Properties predicted by machine learning for known or invented materials (not first-principles results)

Q: What does an ML model of a learned potential give for glassy As17Se83?
A: The mass density (ρ) is 4.15 g/cm3.

Task: estimate the ML model of a learned potential result for glassy Si0.68Y0.27Ta0.05OxNy (N/(N+O) = 0.21).
Answer: mass density (ρ) 3.60 g/cm3

Task: estimate the ML model of a learned potential result for glassy As29S57Sb14.
Answer: mass density (ρ) 3.39 g/cm3

Task: estimate the ML model of a learned potential result for glassy Ge8S14Sb28Se50.
Answer: mass density (ρ) 4.62 g/cm3

Task: estimate the ML model of a learned potential result for glassy Ga11S27Sb26Se26Si10.
Answer: mass density (ρ) 4.17 g/cm3

Task: estimate the ML model of a learned potential result for glassy Al2O3-SiO2-Y2O3-TiO2 (28.9 mol% Al2O3, 12.7 mol% TiO2 and 12 mol% Y2O3, balance SiO2).
Answer: mass density (ρ) 3.13 g/cm3

Q: What does an ML model of a learned potential give for glassy Mg30S57Se13?
A: The mass density (ρ) is 2.67 g/cm3.

Q: What does an ML model of a learned potential give for glassy Si0.4Al0.32Sc0.18La0.1OxNy (N/(N+O) = 0.36)?
A: The mass density (ρ) is 3.50 g/cm3.

Task: estimate the ML model of a learned potential result for glassy Ti0.63Si0.37OxNy (N/(N+O) = 0.33).
Answer: mass density (ρ) 3.73 g/cm3

Task: estimate the ML model of a learned potential result for glassy As18Sb36Si33Te13.
Answer: mass density (ρ) 4.98 g/cm3

Task: estimate the ML model of a learned potential result for amorphous Y47Sc32Si21 oxide.
Answer: mass density (ρ) 4.26 g/cm3

Task: estimate the ML model of a learned potential result for glassy As56Sb11Te33.
Answer: mass density (ρ) 5.36 g/cm3

Q: What does an ML model of a learned potential give for glassy Ge0.65Al0.3Y0.05OxNy (N/(N+O) = 0.4)?
A: The mass density (ρ) is 3.86 g/cm3.

Task: estimate the ML model of a learned potential result for glassy Si0.37Y0.32La0.31OxNy (N/(N+O) = 0.2).
Answer: mass density (ρ) 4.84 g/cm3

Task: estimate the ML model of a learned potential result for amorphous Y42Al38Si20 oxide.
Answer: mass density (ρ) 3.86 g/cm3

Q: What does an ML model of a learned potential give for amorphous Al56La35As9 oxide?
A: The mass density (ρ) is 4.39 g/cm3.